Nb$_2$Zr$_4$Lu$_3$Si$_3$N$_6$ (space group P1, triclinic) by ML-DFT-r2SCAN -> B$_0$ 184 GPa